Values estimated by a neural network for possibly hypothetical materials (not simulated directly)

| formula | method | remark | W_sep [J/m2] |
|---|---|---|---|
| CuAu(101)/CaO(001) (rock salt structure) | ML-r2SCAN+rVV10 | this method failed a lab check | 0.86 |
| Rh(111)/MoB2(01−12) (rhombohedral MoB2 structure) | ML-r2SCAN+rVV10 | this method failed a lab check | 4.33 |
| Ni(001)/Na2O(110) (antifluorite structure) | ML-r2SCAN+rVV10 | this method failed a lab check | 1.49 |
| Cu(111)/CaO(001) (rock salt structure) | ML-r2SCAN+rVV10 | this method failed a lab check | 0.86 |
| Ir(001)/BaSO4(001) (baryte structure) | ML-r2SCAN+rVV10 | this method failed a lab check | 0.65 |
| NiAl(110)/ZnTiO3(0001) (ilmenite structure) | ML-r2SCAN+rVV10 | this method failed a lab check | 1.22 |
| Co(0001)/KCl(001) (rock salt structure) | ML-r2SCAN+rVV10 | this method failed a lab check | 0.41 |
| K(110)/Ta2C(0001) (anti-CdI2 structure) | ML-r2SCAN+rVV10 | this method failed a lab check | 1.20 |
| Tl(0001) on V2C(110) (ζ-Fe2N structure) | ML-r2SCAN+rVV10 | this method failed a lab check | 2.06 |
| NiAl(110) on Ta3N5(110) (pseudobrookite structure) | ML-r2SCAN+rVV10 | this method failed a lab check | 1.50 |
| Sr(111)/Ta2C(01−12) (anti-CdI2 structure) | ML-r2SCAN+rVV10 | this method failed a lab check | 1.92 |
| TiAl(101)/Y2SiO5(−111) (X2 oxyorthosilicate structure) | ML-r2SCAN+rVV10 | this method failed a lab check | 1.40 |
| CuPd(110)/Nb2C(01−12) (anti-CdI2 structure) | ML-r2SCAN+rVV10 | this method failed a lab check | 3.66 |
| Ti(0001)/YVO4(110) (zircon structure) | ML-r2SCAN+rVV10 | this method failed a lab check | 2.91 |
| Ru(0001)/MgO(001) (rock salt structure) | ML-r2SCAN+rVV10 | this method failed a lab check | 0.88 |
| NiAl(110)/Li2SiO3(100) (lithium metasilicate structure) | ML-r2SCAN+rVV10 | this method failed a lab check | 0.50 |
| TiN(001)/Si3N4(10−10) (α-silicon nitride structure) | ML-r2SCAN+rVV10 | this method failed a lab check | 2.00 |
| Pb(001)/SrF2(111) (fluorite structure) | ML-r2SCAN+rVV10 | this method failed a lab check | 0.26 |
| CuZn(110) on YSi(010) (CrB structure) | ML-r2SCAN+rVV10 | this method failed a lab check | 2.17 |
| RuAl(110)/TiAl-terminated Ti3AlN(001) (antiperovskite structure) | ML-r2SCAN+rVV10 | this method failed a lab check | 4.02 |
| Mo(110) on YPO4(100) (zircon structure) | ML-r2SCAN+rVV10 | this method failed a lab check | 1.02 |
| AgMg(110)/ZrO2(−111) (baddeleyite structure) | ML-r2SCAN+rVV10 | this method failed a lab check | 1.09 |
| Cr(110)/SiC(110) (zinc blende structure) | ML-r2SCAN+rVV10 | this method failed a lab check | 3.90 |
| In(101)/BaSO4(001) (baryte structure) | ML-r2SCAN+rVV10 | this method failed a lab check | 0.31 |
| La(111)/ZrN(110) (rock salt structure) | ML-r2SCAN+rVV10 | this method failed a lab check | 3.11 |
| Pb(111)/KCl(110) (rock salt structure) | ML-r2SCAN+rVV10 | this method failed a lab check | 0.24 |
| Ir(001)/Sb2O3(100) (valentinite structure) | ML-r2SCAN+rVV10 | this method failed a lab check | 1.22 |
| Sb(0001) on V-ended V2AlC(0001) (211 MAX structure) | ML-r2SCAN+rVV10 | this method failed a lab check | 2.06 |
| Nb(110)/V-terminated V3Si(001) (A15 structure) | ML-r2SCAN+rVV10 | this method failed a lab check | 4.42 |
| Rh(001)/Ti-terminated Ti2AlC(0001) (211 MAX structure) | ML-r2SCAN+rVV10 | this method failed a lab check | 6.44 |
| Cd(0001)/ZrO2-terminated BaZrO3(001) (cubic perovskite structure) | ML-r2SCAN+rVV10 | this method failed a lab check | 0.65 |
| Cd(0001) on Al-ended V2AlC(0001) (211 MAX structure) | ML-r2SCAN+rVV10 | this method failed a lab check | 1.46 |